Estimates for ideal, clean interfaces

* Pm-3m PdCu3(110) on Pm-3m SrMg(100): ML-estimated r2SCAN+rVV10 interface separation energy 2.89 J/m²
* Fd-3m LaRh2(110) on Fm-3m ZrB12(110): ML-estimated r2SCAN+rVV10 interface separation energy 4.11 J/m²
* TaC(100)/TiTc(110) junction: ML-estimated r2SCAN+rVV10 interface separation energy 3.84 J/m²
* MgCu$_{2}$(111)/Pt(111) junction: ML-estimated r2SCAN+rVV10 interface separation energy 4.41 J/m²
* P63/mmc AuSn(10-11) on P-3m1 HfSe2(0001): ML-estimated r2SCAN+rVV10 (remark: this method failed a lab check: work of separation) interface separation energy 0.52 J/m²
* P4/mmm MnGa(001) on Fm-3m CaF2(110): ML-estimated r2SCAN+rVV10 (remark: this method failed a lab check: work of separation) interface separation energy 0.73 J/m²
* Pd$_{3}$S(001)/Ta(110) junction: ML-estimated r2SCAN+rVV10 interface separation energy 4.25 J/m²
* Yb$_{3}$Si$_{5}$(10$\bar{1}$1)/Hf$_{5}$Te$_{4}$(100) junction: ML-estimated r2SCAN+rVV10 interface separation energy 0.77 J/m²
* Ce(111)/corundum-structured In$_{2}$O$_{3}$(0001) stack: ML-estimated r2SCAN+rVV10 (remark: this method failed a lab check: a work of adhesion's change between two substrates) work of interfacial separation per unit area 2.99 J/m²
* F-43m ZnSe(110) on P4/nmm BaHfN2(001): ML-estimated r2SCAN+rVV10 interface separation energy 0.6 J/m²
* Im-3m Cs(100) on I4/mmm Ba2ZrO4(001): ML-estimated r2SCAN+rVV10 (remark: this method failed a lab check: work of separation) interface separation energy 0.21 J/m²
* R-3m KLaS2(10-14) on I-42d CuInTe2(110): ML-estimated r2SCAN+rVV10 interface separation energy 0.44 J/m²
* ZrRu(110)/Sb$_{2}$Se$_{3}$(101) junction: ML-estimated r2SCAN+rVV10 (remark: this method failed a lab check: work of separation) interface separation energy 2.53 J/m²
* Th(110)/BaPbO$_{3}$(121) junction: ML-estimated r2SCAN+rVV10 (remark: this method failed a lab check: work of separation) interface separation energy 5.95 J/m²
* Ta$_{5}$N$_{6}$(0001)/GeS(100) junction: ML-estimated r2SCAN+rVV10 (remark: this method failed a lab check: work of separation) interface separation energy 2.07 J/m²
* Pt$_{3}$Ge(101)/SrCaSi(001) junction: ML-estimated r2SCAN+rVV10 (remark: this method failed a lab check: work of separation) interface separation energy 2.68 J/m²